Estimates, from a fitted model

Columns: ML-estimated bulk modulus [GPa]; ML-estimated Young's modulus [GPa]; ML-estimated shear modulus [GPa]; ML-estimated volume per atom [Å³ per atom]
CaSnF6 = 11.2 31.5 15 17.77
Hf2TeC = 158 211 90 17.44
YP4 = 70 103 41 20.0
Mg0.215Fe0.701In0.061O = 158 161 62 10.24
Al0.75In0.25P = 82 111 43 21.6
K2Ce(TaS4)2 = 32.5 44.3 18 25.2
C2WZr = 295 445 190 11.36
Ge3Pt = 123 120 45 17.77
Tb0.9Sm0.1 = 40.1 53 21 31.8
SnRuW3O13 = 118 142 56 12.73
Zn4Br6O19 = 24.8 41.3 16 14.73
SmEuO3 (C2/m, monoclinic) = 142 170 65 14.70
Ce2IrRb8 = 5.4 5.5 2.2 65.4
Nb4CuS8 (P63/mmc, hexagonal) = 92 118 48 18.12
C3Er2Ga3Mo4 = 159 213 80 14.88
LuRu3 = 198 189 68 16.00